Estimates for ideal, clean interfaces

formula	theory	remark	work of separation [J/m²]
cubic NbIr3(111)/cubic Pt(111) interface	ML-estimated r²SCAN+rVV10	-	5.38
P2/c YTaO4(001) on P63/mmc Na3P(0001)	ML-estimated r²SCAN+rVV10	-	0.52
cubic IrP3(100)/cubic KMgF3(100) interface	ML-estimated r²SCAN+rVV10	-	0.29
cubic FeRh(100)/cubic GaP(100) interface	ML-estimated r²SCAN+rVV10	this method failed a lab check: work of separation	2.81